Calculated results with some random noise added

crystal  space group  case  theory  remark  result
baddeleyite-type HfO2  -  In(Hf)-H(i) associate  approximate HSE06  -  association energy (neutral defects, energy released on pairing) 5.45 eV
wurtzite AlN  P63mc  Be on Al's site next to a vacancy of Al  approximate HSE06  Be_Al–v_Al can rearrange into a lower defect; v_Al can rearrange into a lower defect  association energy (Be(Al)[-] + V(Al)[0] ⇌ (Be(Al)-V(Al))[-], energy released on pairing) -0.25 eV
wurtzite GaN  P63mc  C(N)-Ca(Ga) associate  approximate HSE06  -  association energy (C(N)[+] + Ca(Ga)[+] ⇌ (C(N)-Ca(Ga))[2+], energy released on pairing) 2.17 eV
ordered Hf0.5Zr0.5O2  Pc  Al(Zr)-La(Hf) associate, ordered alloy phase  approximate HSE06  -  association energy (n-type limit, EF = Ec, energy released on pairing) 0.04 eV
alpha-Al2O3  R-3c  C on O's site next to Mg on Al's site  approximate HSE06  C_O–Mg_Al(+5) may not be converged; C_O(+6) may not be converged  association energy (C(O)[6+] + Mg(Al)[-] ⇌ (C(O)-Mg(Al))[5+], energy released on pairing) 2.89 eV